Surrogate-model predictions

film of MoC(10-11) (P-6m2) on KCl(110) (Fm-3m) by estimated r2SCAN+rVV10 (remark: this method failed a lab check: work of separation) => work of separation W$_{sep}$ 0.58 J m⁻²
P42/m La2Pd2O5(100) on Cmcm BaPdS2(010) by estimated r2SCAN+rVV10 => work of separation W$_{sep}$ 1.2 J m⁻²
film of SrPd$_5$(0001) (P6/mmm) on ThNi$_2$(0001) (P6/mmm) by estimated r2SCAN+rVV10 => work of separation W$_{sep}$ 4.15 J m⁻²
film of CuAl(10-1) (C2/m) on BaTiO$_3$(100) (P4mm) by estimated r2SCAN+rVV10 (remark: this method failed a lab check: work of separation) => work of separation W$_{sep}$ 1.85 J m⁻²
film of Re(0001) (P6$_3$/mmc) on V$_2$MoO$_8$(010) (Cmm2) by estimated r2SCAN+rVV10 (remark: this method failed a lab check: work of separation) => work of separation W$_{sep}$ 2.53 J m⁻²
film of BaAg$_2$(011) (Imma) on W(100) (Im-3m) by estimated r2SCAN+rVV10 => work of separation W$_{sep}$ 2.3 J m⁻²
film of WC(10-10) (P-6m2) on SrNbO$_3$(101) (Pnma) by estimated r2SCAN+rVV10 => work of separation W$_{sep}$ 3.26 J m⁻²
Ba(110) on Al2O3(01−12) (corundum structure) by estimated r2SCAN+rVV10 (remark: this method failed a lab check: a work of adhesion's change between two substrates) => work of separation W$_{sep}$ 0.94 J m⁻²
Fd-3m PrPt2(111) on I41/amd YSi2(001) by estimated r2SCAN+rVV10 => work of separation W$_{sep}$ 3.22 J m⁻²
film of YB$_2$(11-20) (P6/mmm) on SiSe$_2$(010) (Ibam) by estimated r2SCAN+rVV10 (remark: this method failed a lab check: work of separation) => work of separation W$_{sep}$ 0.95 J m⁻²
film of NbSe$_3$(001) (P2$_1$/m) on W(100) (Pm-3n) by estimated r2SCAN+rVV10 => work of separation W$_{sep}$ 3.04 J m⁻²
film of Pd$_3$S(111) (Cmcm) on CaTe(100) (Fm-3m) by estimated r2SCAN+rVV10 (remark: this method failed a lab check: work of separation) => work of separation W$_{sep}$ 1.44 J m⁻²